Estimated by a model fitted to DFT

hexagonal LaBr3(11-20)/trirutile MgSb2O6(001) stack; surrogate r²SCAN+rVV10; work of separation W_sep: 0.29 J/m²
β′-TaRu(111)/cubic BaZrO3(100) stack; surrogate r²SCAN+rVV10 (remark: this method failed a lab check: work of separation); work of separation W_sep: 2.55 J/m²
orthorhombic PdSi(011)/rock-salt HoS(100) stack; surrogate r²SCAN+rVV10; work of separation W_sep: 1.65 J/m²
orthorhombic BaB2Se6(001)/tetragonal AgGaS2(101) stack; surrogate r²SCAN+rVV10; work of separation W_sep: 0.29 J/m²
Fm-3m Ir(100) on P42/m La2Pd2O5(100); surrogate r²SCAN+rVV10 (remark: this method failed a lab check: work of separation); work of separation W_sep: 1.7 J/m²
orthorhombic ScSi(010)/tetragonal ZnGeAs2(110) stack; surrogate r²SCAN+rVV10 (remark: this method failed a lab check: work of separation); work of separation W_sep: 1.62 J/m²
tetragonal CoPt(100)/L10 MnPt(101) stack; surrogate r²SCAN+rVV10; work of separation W_sep: 3.95 J/m²
tetragonal SrGa4(103)/β-BeO2H2(001) stack; surrogate r²SCAN+rVV10 (remark: this method failed a lab check: work of separation); work of separation W_sep: 0.5 J/m²
tetragonal Ta5Si3(110)/rhombohedral ZnPtF6(01-12) stack; surrogate r²SCAN+rVV10 (remark: this method failed a lab check: work of separation); work of separation W_sep: 3.89 J/m²
trigonal Ge2Sb2Te5(0001)/hexagonal CdS(0001)B stack; surrogate r²SCAN+rVV10; work of separation W_sep: 0.4 J/m²
Zr(0001) on O-ended PtCoO2(0001) (delafossite structure); surrogate r²SCAN+rVV10 (remark: this method has passed no lab check, and failed one on pairs that react); work of separation W_sep: 5.87 J/m²
bcc Li(110)/orthorhombic PtSi(100) stack; surrogate r²SCAN+rVV10; work of separation W_sep: 2.66 J/m²